Machine-learning estimates, not calculations

{"formula": "hexagonal Mo2GaC(0001) grown on cubic Laves phase PrPt2(110)", "xc": "ML-r2SCAN+rVV10", "work of separation (WoS) [J/m^2]": 3.91}